Predictions of a model fitted to DFT for real and hypothetical materials

1. 1L-GaTe supported on purple plague (111): ML-r²SCAN+rVV10 with HSE06 band edges (remark: this method failed a lab check) electron barrier 0.56 eV